| Crystal | Symmetry | Case | Functional | Remark | Result |
|---|---|---|---|---|---|
| AuAl2 on AlN(10-10) | - | - | ML-r²SCAN | - | energy per unit interface area 1.95 J/m2 |
| hafnium zirconium oxide HfZrO | No. 14 | - | ML-r²SCAN | - | electrical resistivity at 300 K 41.0 micro-ohm cm |
| amorphous Co94Ta6 | - | - | ML-r²SCAN | a learned potential made the glass | ρ 9.73 g/cm3 |
| a-B40Fe49P11 | - | - | ML-r²SCAN | a learned potential made the glass | formation energy E_f -0.02 eV per atom |
| germanium disulfide | No. 14 | substitutional Sb on the Ge site (Sb_Ge) | ML-HSE | further charges may be stable | (+/0) charge transition level above the VBM 1.77 eV |
| lithium cadmium gallium oxide LiCd2GaO4 | No. 82 | O_i diffusion, path: the easiest | ML-r2SCAN on a learned potential's paths | - | migration barrier 1.16 eV |
| amorphous Ge46Te23Sb31 | - | - | ML-r2SCAN with HSE06's shift | a learned potential made the glass; this method failed a lab check | estimated Tauc-plot optical bandgap 0.27 eV |
| Ca3P3O10Cl | No. 2 | - | ML-HSE | - | estimated bandgap 7.30 eV |
| junction between GaP0.25As0.75 and Al0.5625In0.4375As on a (001) In0.625Al0.375As substrate | - | - | ML-HSE06 + spin-orbit coupling | this method failed a lab check | valence band lineup (GaAs0.75P0.25 measured from In0.4375Al0.5625As) 0.44 eV |
| rock-salt LiF(100)/trigonal MgAl2C2(10-11) interface | - | - | ML-r2SCAN+rVV10 with HSE06 band edges | - | valence band lineup (LiF measured from MgAl2C2) -6.78 eV |
| Ba2Ag2SeS2 | No. 12 | - | ML-r2SCAN+rVV10 | - | modulus of rigidity (G) 20.2 GPa |
| hafnium titanium silicide HfTi2Si3 | No. 87 | (310) surface | an ML model of the study of adsorption in HSE06+D4 (starting from r2SCAN's structures) | - | N adsorption energy (HSE06+D4) -1.51 eV |
| AgMg(110) on GeO2(101) (rutile structure) | - | - | ML-r2SCAN+rVV10 with HSE06 band edges | - | barrier height Φ_Bn 0.41 eV |
| thallium aluminum fluoride TlAlF6 | No. 225 | - | ML-HSE | - | estimated bandgap 5.28 eV |
| Mg3Cd2HgMo2O12 | No. 15 | - | ML-r²SCAN | - | ε_s 16.8 |
| Er3As2Te | No. 164 | - | ML-r2SCAN+rVV10 | without LO-TO splitting | highest Γ-point phonon frequency 217 1/cm |